Q: What does ML-r²SCAN give for monoclinic Sc₂MnMg₂S₆ (space group C2/m)?
A: The estimated bandgap energy is 1.40 eV.

Task: estimate the ML-BEEF-vdW, on RPBE's structures result for the (1 1̄ 0) facet of triclinic BiSn₄Sc₅Li₄C₄ (space group P1̄).
Answer: BEEF-vdW oxygen adsorption energy E_ads -1.44 eV

Q: What does ML-r²SCAN give for rhombohedral In₂Zn₂Co₂Hf (space group R3̄m)?
A: The plasma frequency ωp is 2.89 eV.

Q: What does ML-r2SCAN+rVV10 give for amorphous Ta39Si28Pd18Al15 oxide (remark: a learned potential made the glass)?
A: The modulus of elasticity is 77 GPa.

Task: estimate the ML-r2SCAN+rVV10 with HSE06 band edges result for Ag(100) (Fm3̄m)/GeO₂(011̄1) (P3₁21), fit 3 (remark: this method failed a lab check).
Answer: electron Schottky barrier 1.84 eV

Q: What does ML-r2SCAN with HSE06 band edges give for a Mg substitutional on Cu (Mg(Cu)) in trigonal Cu₂SrGeS₄ (space group P3₂21) (in the growth that favours it most) (remark: further charges may be stable)?
A: The defect formation energy with EF halfway between the VBM and CBM is 1.07 eV.

Q: What does ML-r2SCAN+U give for monoclinic TaMnSbO₆ (space group P2₁/m)?
A: The mh is 9.2 mₑ.

Q: What does ML-HSE give for SrCr2O4 (space group Cmc21)?
A: The electronic dielectric constant is 4.23.

Q: What does ML-r2SCAN with HSE06 band edges give for the PtSn/InAlP₂(110) contact (remark: this method failed a lab check)?
A: The electron Schottky barrier is 1.23 eV.

Q: What does ML-r²SCAN give for the (101̄1) facet of trigonal IrSbTe₄ (space group P3̄m1)?
A: The γ_surf is 0.32 J/m².

Task: estimate the ML-r²SCAN result for monoclinic CuCsPTe₂Se (space group P2₁/c) (remark: without LO-TO splitting).
Answer: maximum zone-center phonon frequency (no LO-TO splitting) 438 cm-1

Q: What does ML-r²SCAN give for trigonal Na₂ZrP₂O₈ (space group P3̄) (remark: without LO-TO splitting)?
A: The maximum zone-center phonon frequency (no LO-TO splitting) is 1208 cm-1.

Q: What does ML-r²SCAN give for Ag₃Pt on top of amorphous HfSiO₄ (remark: a learned potential made the glass; this method failed a lab check)?
A: The metal gate effective work function is 4.38 eV.

Q: What does ML-r2SCAN+rVV10 give for amorphous 77.3SiO₂-19.6B₂O₃-3.1Al₂O₃ (mol%) (remark: a learned potential made the glass)?
A: The ΔEf is -2.85 eV/atom.

Task: estimate the ML-r²SCAN result for the (2 1 0) facet of cubic Zn₂Pr (space group Fd3̄m).
Answer: workfunction 3.19 eV

Q: What does ML-HSE06 + SOC give for the GaAs₀.₅Sb₀.₅/In₀.₃₇₅Al₀.₆₂₅As heterojunction grown on InAs(001) (remark: this method failed a lab check)?
A: The Ec(In₀.₃₇₅Al₀.₆₂₅As) - Ec(GaAs₀.₅Sb₀.₅) is 0.30 eV.

Q: What does ML-r²SCAN give for orthorhombic Au₃Y₂Si (space group Fmmm)?
A: The plasma frequency ωp is 3.77 eV.

Q: What does ML-HSE give for C6H6LaFO8S (space group P-1)?
A: The estimated bandgap energy is 4.92 eV.

Q: What does an ML model of a learned potential give for a-Ge₅₇Sb₁₁Se₁₄Te₁₈?
A: The ρ is 5.13 g/cm3.

Task: estimate the ML-HSE result for cubic HoBa₂SbO₆ (space group Fm3̄m).
Answer: electronic dielectric constant 3.82

Q: What does ML-r²SCAN give for the (3 1 0) facet of cubic GaPa₆Si (space group Fm3̄m)?
A: The workfunction is 3.39 eV.

Q: What does ML-r2SCAN+rVV10 with HSE06 band edges give for Cu(111) on La-ended La2SiO5(010) (X1 oxyorthosilicate structure)?
A: The electron Schottky barrier is 2.51 eV.

Q: What does ML-r²SCAN give for Al and B on each other's sites in GdAlB6O12 (space group Cmc21) (charge: 0)?
A: The close anti-site pair energy is 1.16 eV.

Task: estimate the ML-RPBE result for the (0 0 1) facet of tetragonal ScNiLuO (space group P4/nmm).
Answer: RPBE ΔE_ads(*H) -0.34 eV

Q: What does ML-r2SCAN+rVV10 with HSE06 band edges give for Pmmn Cu3Sn(001) on Ibam SiSe2(010) (remark: this method failed a lab check)?
A: The electron Schottky barrier is 0.54 eV.

Task: estimate the ML-HSE result for tetragonal SrP₂Sb₂O₉ (space group I4/mmm).
Answer: estimated bandgap energy 4.18 eV

Task: estimate the ML-r²SCAN result for monoclinic Y₃AgP₂Se₂ (space group P2₁).
Answer: electronic contribution to the dielectric constant from r2SCAN 9.9

Q: What does ML-r2SCAN+rVV10 give for monoclinic AuAlBiTe₃ (space group P2₁/m)?
A: The G-modulus is 14.3 GPa.

Q: What does ML-r2SCAN, quasi-harmonic to first order give for cubic Ge₁₈Si₅ (space group I4̄3m)?
A: The mean linear thermal expansion coefficient at 300 K from r2SCAN is 5.3 ppm/K.

Q: What does ML-r2SCAN+rVV10 give for orthorhombic GeAl₂Te₄ (space group Fmmm)?
A: The average linear thermal expansion coefficient at 300 K is 15.7 ppm/K.

Q: What does ML-HSE give for monoclinic ZnP₂I (space group P2₁/c)?
A: The estimated bandgap energy is 2.16 eV.

Q: What does ML-r2SCAN+rVV10 give for TiNb3S6 (space group P63/mcm)?
A: The estimated bandgap energy is 0.00 eV.